Predictions of a model fitted to DFT for real and hypothetical materials (not simulated directly).

With ML-HSE06 hybrid DFT, we obtain for Cs2Zr(IO3)6 [R-3] a predicted bandgap of 4.8 eV.
With ML-DD-RSH-CAM, we obtain for F incorporated on the Te sublattice (FTe) in Zn₈TeSe₂S₅ [C2] (remark: further charges may be stable) a (+/0) thermodynamic transition level above the valence band edge of 2.6 eV.